Machine-learning estimates, not calculations

R-3m PdCoO2(01-12) on P63/mmc Zr(10-11) by ML-predicted r²SCAN+rVV10 => work of separation 4.5 J/m²
cubic LaMg (100)/anti-Ruddlesden-Popper Ca4P2O (001) by ML-predicted r²SCAN+rVV10 (remark: this method failed a lab check: work of separation) => work of separation 0.9 J/m²
SiO2 (100) (rutile type) with an In (101) overlayer by ML-predicted r²SCAN+rVV10 (remark: this method failed a lab check: a work of adhesion's change between two substrates) => work of separation 0.3 J/m²
Pnma Nb2C(100) on I41/amd YSi2(101) by ML-predicted r²SCAN+rVV10 => work of separation 3.6 J/m²
C15 YNi2 (100)/orthorhombic Ir3Si4 (100) by ML-predicted r²SCAN+rVV10 => work of separation 3.7 J/m²
Fd-3m HfW2(111) on P4/nmm Bi2OS2(001) by ML-predicted r²SCAN+rVV10 (remark: this method failed a lab check: work of separation) => work of separation 3.3 J/m²
P4/mmm TiAl(001) on P4/mbm KAlF4(001) by ML-predicted r²SCAN+rVV10 (remark: this method failed a lab check: work of separation) => work of separation 0.1 J/m²
cubic FeCo (110)/anti-ThCr2Si2-type Gd2BiO2 (001) by ML-predicted r²SCAN+rVV10 => work of separation 2.9 J/m²